Values estimated by a neural network for possibly hypothetical materials (not calculations).

When Ag2B2WSe2O13 [P-1] is calculated with ML-DFT-r2SCAN, the first-order pressure coefficient of the electronic gap is -70 meV/GPa.
We ran ML-DFT-r2SCAN on KTl3Be2F8 [P-3m1] and found that its first-order pressure coefficient of the electronic gap is -46 meV/GPa.
When Y2P2O7 [C2/m] is calculated with ML-r2SCAN+U, the first-order pressure coefficient of the electronic gap is 16 meV/GPa.
We ran ML-r2SCAN+rVV10 on Ca2CdSn3Te6 [C2/m] and found that its first-order pressure coefficient of the electronic gap is -51 meV/GPa.
We ran ML-DFT-r2SCAN on CsBaCuO2 [Pnma] and found that its first-order pressure coefficient of the electronic gap is 27 meV/GPa.
We ran ML-r2SCAN+rVV10 on N8H24O4P2Te [P42/nmc] and found that its first-order pressure coefficient of the electronic gap is 125 meV/GPa.
We ran ML-DFT-r2SCAN on Na2Sr3Mn8Sb2P6 [P21] and found that its first-order pressure coefficient of the electronic gap is -31 meV/GPa.
We ran ML-DFT-r2SCAN on BaPd(PO4)2 [P-3] and found that its first-order pressure coefficient of the electronic gap is 23 meV/GPa.
We ran ML-r2SCAN+rVV10 on C10H7NS [P-1] and found that its first-order pressure coefficient of the electronic gap is -124 meV/GPa.
When Tl2SnF6 [Fm-3m] is calculated with ML-r2SCAN+rVV10, the first-order pressure coefficient of the electronic gap is -173 meV/GPa.
We ran ML-DFT-r2SCAN on Mg3InN3 [R-3m] and found that its first-order pressure coefficient of the electronic gap is 27 meV/GPa.
When BaTlZnGaSiSe6 [P21] is calculated with ML-r2SCAN+rVV10, the first-order pressure coefficient of the electronic gap is -90 meV/GPa.